Task: estimate the ML-r2SCAN with HSE06 band edges result for the interface between MoIr3 and Ge(110) (remark: this method failed a lab check).
Answer: Schottky barrier Φ_p 0.14 eV

Task: estimate the ML-r2SCAN with HSE06 band edges result for the interface between Rh2Sn and 6H-SiC(0001) (remark: this method failed a lab check).
Answer: Schottky barrier Φ_p 1.66 eV

Task: estimate the ML-r2SCAN with HSE06 band edges result for the interface between VNi2Ga and AlGaSb2(001) (remark: this method failed a lab check).
Answer: Schottky barrier Φ_p 0.40 eV

Q: What does ML-r2SCAN with HSE06 band edges give for the interface between NiGa and CdSe(0001) (remark: this method failed a lab check)?
A: The Schottky barrier Φ_p is 1.52 eV.

Q: What does ML-r2SCAN with HSE06 band edges give for the interface between ErAs and ZnO(0001) (remark: this method failed a lab check; 4f levels left out)?
A: The Schottky barrier Φ_p is 3.06 eV.

Q: What does ML-r2SCAN with HSE06 band edges give for the interface between Hf3Rh5 and Ge(111) (remark: this method failed a lab check)?
A: The Schottky barrier Φ_p is 0.06 eV.

Q: What does ML-r2SCAN with HSE06 band edges give for Cu2Sb on AlGaN2(0001) (remark: this method failed a lab check)?
A: The Schottky barrier Φ_p is 2.68 eV.

Q: What does ML-r2SCAN with HSE06 band edges give for the interface between VSb2 and 4H-SiC(0001) (remark: this method failed a lab check)?
A: The Schottky barrier Φ_p is 2.06 eV.

Q: What does ML-r2SCAN with HSE06 band edges give for the interface between Ni5Ga3 and 6H-SiC(000-1) (remark: this method failed a lab check)?
A: The Schottky barrier Φ_p is 1.86 eV.

Q: What does ML-r2SCAN with HSE06 band edges give for the interface between Sc and c-BN(110) (remark: this method failed a lab check)?
A: The Schottky barrier Φ_p is 2.50 eV.

Task: estimate the ML-r2SCAN with HSE06 band edges result for RuO2 on GaN(000-1) (remark: this method failed a lab check).
Answer: Schottky barrier Φ_p 1.16 eV

Task: estimate the ML-r2SCAN with HSE06 band edges result for the interface between Pd2As and GaAs(110) (remark: this method failed a lab check).
Answer: Schottky barrier Φ_p 0.46 eV